Cr1 Cu2 Li2 O6 (C2/m); ML-r2SCAN meta-GGA; incompressibility 92 GPa
In2WPd9 (P4/mmm); ML-r2SCAN meta-GGA; predicted band gap 0.00 eV
monolayer BiOI on Td-WTe2; ML-r2SCAN+rVV10 with HSE06 band edges (remark: this method failed a lab check); φ_Bn -0.10 eV
rhombohedral trinickel diselenide (01-12) deposited on trigonal silicon nitride (10-10); ML-r2SCAN+rVV10 with HSE06 band edges (remark: this method failed a lab check); φ_Bn 4.49 eV